# Output of a DFT surrogate for possibly hypothetical materials

ML-r²SCAN run on CaPd2 in Fd-3m finished: shear modulus = 39.3 GPa
ML-r²SCAN run on Ti/amorphous SiO2 interface (remark: a learned potential made the glass; this method failed a lab check) finished: effective work function = 3.75 eV
ML-r2SCAN+U+rVV10 on a learned potential's paths run on Rb2NaFeCl6 in Immm, vacancy-mediated chlorine self-diffusion, ion charge: -1, path: the easiest finished: migration barrier = 0.55 eV
ML-r²SCAN run on CaMg2F6 in C2/m (remark: without LO-TO splitting) finished: highest zone-center phonon = 540 cm-1
ML-r²SCAN run on Sn5As4S in I4/mmm finished: formation energy = -0.10 eV/atom
ML-r²SCAN run on LiMn4 in I4/mmm finished: resistivity at 300 K = 43.8 μΩ cm
ML-r2SCAN+rVV10 run on Ti-terminated Ti2SnC (0001)–Ni (001) interface (remark: this method failed a lab check) finished: work of separation = 5.44 J/m²
ML-r²SCAN run on Y6WO12 in R-3, absolute temperature 300 K finished: isotopically pure lattice thermal conductivity = 4.7 W/(m K)
ML-r²SCAN run on LiAuGa2 in Fm-3m finished: formation energy = -0.27 eV/atom
ML-r²SCAN run on 3C-SiC (001)–Ti2Pd3 interface finished: interface energy = 1.22 J/m²
ML-r²SCAN run on ordered Zn0.75Hg0.25O in Pmn2_1 finished: static dielectric constant = 14.2
ML-r2SCAN with HSE06 band edges run on Pb3HfTi2O9 in Cm, carbon dopant on an oxygen site, growth conditions most conducive to defect formation (remark: further charges may be stable) finished: formation energy with Fermi level in mid gap = 4.24 eV
ML-r²SCAN run on Ba2IrO5 in Pnma, (001) face finished: adsorption energy of Cl by r2SCAN = -0.12 eV
ML-r2SCAN+rVV10 with HSE06 band edges run on PtSn (10-11) [P6_3/mmc]/BaB2Se6 (001) [Cmce] (remark: this method failed a lab check) finished: electron barrier = 1.31 eV
ML-r²SCAN run on FeAs in Fm-3m (remark: without LO-TO splitting) finished: highest zone-center phonon = 233 cm-1
ML-r2SCAN+rVV10 run on CaPdBi2 in Cmcm finished: bulk modulus = 60 GPa
ML-r²SCAN run on Ba2MgPd2 in Immm, Ba–Mg antisite pair, charge: 0 finished: energy to exchange two nearby atoms = 1.38 eV
ML-HSE06 run on Sc2BS in R-3m finished: predicted band gap = 0.00 eV
an ML model of a dielectric-dependent hybrid with spin–orbit coupling run on β-In0.5Al1.5O3/β-Al1.25In0.5Ga0.25O3 heterostructure, pseudomorphic on β-Ga2O3(−201) (remark: this method failed a lab check) finished: electron barrier from the first layer into the second = -0.37 eV
ML-r2SCAN+rVV10 run on In4Ag4Se3S3O2 in P-6m2, (0001) face finished: surface energy = 0.40 J/m2
ML-r²SCAN run on Mg4Rh2Ge5 in P2/m finished: predicted band gap = 0.00 eV
ML-r²SCAN run on AgZnAs in Imm2 finished: shear modulus = 21.8 GPa
ML-r²SCAN run on Sc2TiB6 in P6/mmm, neutral Ti vacancy, Ti-rich finished: formation energy = 5.45 eV
ML-DD-r2SCANH with spin-orbit coupling run on Sc5As3O12 in P-1 finished: predicted band gap = 5.47 eV